Neural-network predictions for materials that may not exist (not first-principles results):

## SrLu2Te4 (Pnma)
ML-r2SCAN+rVV10 results
mean electron mass: 0.42 electron masses